Predictions of a model fitted to DFT for real and hypothetical materials.

With ML-DFT (r2SCAN), we obtain for CaO8PbV2 in I-4m2, #119 (remark: without LO-TO splitting) a top zone-centre optical mode of 919 cm⁻¹.